Estimated by a model fitted to DFT

Crystal  Symmetry  Case  Functional  Result
wurtzite AlN  -  Zr(Al)-As(N) pair  surrogate hybrid DFT (HSE06)  pair binding energy for (As(N)–Zr(Al))[0] formed from As(N)[0] + Zr(Al)[0] (> 0 is attractive) 0.41 eV
zinc-blende SiGe  F4̄3m, cubic  Feᵢ-Fᵢ pair, alloy with ordered site occupancy  surrogate hybrid DFT (HSE06)  pair binding energy for (Fᵢ–Feᵢ)[2+] formed from Fᵢ[+] + Feᵢ[+] (> 0 is attractive) -0.01 eV
4H-SiC  P6₃mc, hexagonal  F(Si)-Cr(Si) pair  ML-predicted hybrid DFT (HSE06)  pair binding energy for p-type limit, EF = Ev (> 0 is attractive) -0.05 eV
diamond cubic Si  -  Nᵢ-Feᵢ pair  surrogate hybrid DFT (HSE06)  pair binding energy for neutral pair from neutral constituents (> 0 is attractive) 1.46 eV
HfO2  Pca21  W on Hf's site next to interstitial K  ML-hybrid DFT (HSE06)  pair binding energy for (W(Hf)–Kᵢ)[3-] formed from W(Hf)[4-] + Kᵢ[+] (> 0 is attractive) 1.54 eV
diamond (C)  -  Cᵢ-Si(C) pair  ML-predicted hybrid DFT (HSE06)  pair binding energy for (Si(C)–Cᵢ)[0] formed from Si(C)[0] + Cᵢ[0] (> 0 is attractive) 1.21 eV
zinc-blende ZnTe  -  Cu(Zn)-Ca(Zn) pair  surrogate hybrid DFT (HSE06)  pair binding energy for p-type limit, EF = Ev (> 0 is attractive) 0.1 eV
zinc-blende ZnSe  F-43m  Be on Zn's site next to Ta on Zn's site  estimated hybrid DFT (HSE06)  pair binding energy for (Be(Zn)–Ta(Zn))[0] formed from Be(Zn)[0] + Ta(Zn)[0] (> 0 is attractive) 0.12 eV
alpha-quartz SiO2  P3221  Sn on Si's site next to a vacancy of O  surrogate hybrid DFT (HSE06)  pair binding energy for (Sn(Si)–V(O))[-] formed from Sn(Si)[-] + V(O)[0] (> 0 is attractive) 1.89 eV
HfZrO4  Pc  Mn on Zr's site next to Na on Zr's site, an ordered alloy  ML-estimated hybrid DFT (HSE06)  pair binding energy for (Mn(Zr)–Na(Zr))[4-] formed from Mn(Zr)[-] + Na(Zr)[3-] (> 0 is attractive) -0.19 eV
monoclinic ZrO₂  -  Feᵢ-Si(O) pair  estimated hybrid DFT (HSE06)  pair binding energy for n-type limit, EF = Ec (> 0 is attractive) 0.52 eV
zinc-blende CdTe  F4̄3m, cubic  Zn(Cd)-Ag(Cd) pair  surrogate hybrid DFT (HSE06)  pair binding energy for (Ag(Cd)–Zn(Cd))[-] formed from Ag(Cd)[-] + Zn(Cd)[0] (> 0 is attractive) 0.02 eV